Surrogate-model predictions

{"compound": "NbSi2(0001)–CuPd(110) interface", "method": "ML-estimated r²SCAN+rVV10", "remark": "this method has passed no lab check, and failed one on pairs that react", "work of separation [J/m²]": 3.98}
{"compound": "Co(100) [Fm-3m]/NbP(103) [I4_1md] interface", "method": "ML-estimated r²SCAN+rVV10", "work of separation [J/m²]": 3.72}
{"compound": "F-43m BAs(111)A on P-3m1 Ac2O3(0001)", "method": "ML-estimated r²SCAN+rVV10", "work of separation [J/m²]": 1.59}
{"compound": "Th(111) [Fm-3m]/PdCoO2(0001) [R-3m] interface", "method": "ML-estimated r²SCAN+rVV10", "work of separation [J/m²]": 5.64}
{"compound": "P63/mmc Ti(10-10) on Im-3m Nb(110)", "method": "ML-estimated r²SCAN+rVV10", "work of separation [J/m²]": 4.24}
{"compound": "C(0001) [P6_3/mmc]/SrZnO2(001) [Pnma] interface", "method": "ML-estimated r²SCAN+rVV10", "remark": "this method failed a lab check: work of separation", "work of separation [J/m²]": 0.37}
{"compound": "Cr(100) [Im-3m]/Si(110) [Fd-3m] interface", "method": "ML-estimated r²SCAN+rVV10", "remark": "this method failed a lab check: work of separation", "work of separation [J/m²]": 3.14}
{"compound": "Ni3P(110) [I-4]/CuAlTe2(001) [I-42d] interface", "method": "ML-estimated r²SCAN+rVV10", "remark": "this method failed a lab check: work of separation", "work of separation [J/m²]": 0.63}
{"compound": "TaSb2(10-1) [C2/m]/YPt2(111) [Fd-3m] interface", "method": "ML-estimated r²SCAN+rVV10", "work of separation [J/m²]": 2.36}
{"compound": "Cu3Al(021) [Pmmn]/NbRu(110) [P4/mmm] interface", "method": "ML-estimated r²SCAN+rVV10", "work of separation [J/m²]": 3.92}
{"compound": "Ta3AlC2(0001) [P6_3/mmc]/PdTe2(0001) [P-3m1] interface", "method": "ML-estimated r²SCAN+rVV10", "work of separation [J/m²]": 2.65}
{"compound": "ZrSi2(010) [Cmcm]/Hf2N2S(01-11) [P-3m1] interface", "method": "ML-estimated r²SCAN+rVV10", "remark": "this method failed a lab check: work of separation", "work of separation [J/m²]": 2.35}
{"compound": "LaPt2(110) [Fd-3m]/Y2O3(110) [Ia-3] interface", "method": "ML-estimated r²SCAN+rVV10", "remark": "this method failed a lab check: work of separation", "work of separation [J/m²]": 1.66}
{"compound": "BaAg5(0001) [P6/mmm]/WSe2(0001) [P6_3/mmc] interface", "method": "ML-estimated r²SCAN+rVV10", "remark": "this method failed a lab check: work of separation", "work of separation [J/m²]": 0.77}
{"compound": "Mo3B2(201) [P4/mbm]/CoGa(110) [Pm-3m] interface", "method": "ML-estimated r²SCAN+rVV10", "work of separation [J/m²]": 3.79}
{"compound": "SrPd5(10-10) [P6/mmm]/CaSe(100) [Fm-3m] interface", "method": "ML-estimated r²SCAN+rVV10", "remark": "this method failed a lab check: work of separation", "work of separation [J/m²]": 1.26}
{"compound": "Cr(100) [Im-3m]/Co(10-11) [P6_3/mmc] interface", "method": "ML-estimated r²SCAN+rVV10", "work of separation [J/m²]": 4.33}
{"compound": "V3Sn(100) [Pm-3n]/HfO2(100) [Pca2_1] interface", "method": "ML-estimated r²SCAN+rVV10", "remark": "this method failed a lab check: work of separation", "work of separation [J/m²]": 2.39}
{"compound": "LaCd(110) [Pm-3m]/Ni5Ge3(110) [C2] interface", "method": "ML-estimated r²SCAN+rVV10", "work of separation [J/m²]": 2.78}
{"compound": "RuO2(101) [P4_2/mnm]/CaCd2P2(0001) [P-3m1] interface", "method": "ML-estimated r²SCAN+rVV10", "remark": "this method failed a lab check: work of separation", "work of separation [J/m²]": 0.78}
{"compound": "YGe3(010) [Cmcm]/BaSnO3(110) [Pm-3m] interface", "method": "ML-estimated r²SCAN+rVV10", "remark": "this method failed a lab check: work of separation", "work of separation [J/m²]": 2.46}
{"compound": "GaO2H(100) [Pnma]/Sr3GeO(100) [Pnma] interface", "method": "ML-estimated r²SCAN+rVV10", "work of separation [J/m²]": 0.94}
{"compound": "V3B2(201) [P4/mbm]/Zr5Al3C(10-10) [P6_3/mcm] interface", "method": "ML-estimated r²SCAN+rVV10", "work of separation [J/m²]": 4.05}
{"compound": "Nb3Te4(10-10) [P6_3/m]/Nb5Te4(100) [I4/m] interface", "method": "ML-estimated r²SCAN+rVV10", "work of separation [J/m²]": 1.17}
{"compound": "TbHg(100) [Pm-3m]/ZnTe(110) [F-43m] interface", "method": "ML-estimated r²SCAN+rVV10", "remark": "this method failed a lab check: work of separation", "work of separation [J/m²]": 1.88}
{"compound": "ThIr5(0001) [P6/mmm]/Ti6O(0001) [P-31c] interface", "method": "ML-estimated r²SCAN+rVV10", "work of separation [J/m²]": 7.24}
{"compound": "Mo3Si(100) [Pm-3n]/W2C(111) [Pbcn] interface", "method": "ML-estimated r²SCAN+rVV10", "work of separation [J/m²]": 5.01}
{"compound": "Pm-3m RbCaF3(100) on P4/nmm SnO(001)", "method": "ML-estimated r²SCAN+rVV10", "work of separation [J/m²]": 0.18}
{"compound": "PrMg2(111) [Fd-3m]/Co(100) [Fm-3m] interface", "method": "ML-estimated r²SCAN+rVV10", "work of separation [J/m²]": 3.2}
{"compound": "MgB2(10-11) [P6/mmm]/TiC(100) [Fm-3m] interface", "method": "ML-estimated r²SCAN+rVV10", "work of separation [J/m²]": 2.76}
{"compound": "SnTe(100) [Fm-3m]/CuAlS2(110) [I-42d] interface", "method": "ML-estimated r²SCAN+rVV10", "work of separation [J/m²]": 0.48}
{"compound": "Cmmm Ta5B6(010) on Fm-3m VN(100)", "method": "ML-estimated r²SCAN+rVV10", "work of separation [J/m²]": 2.56}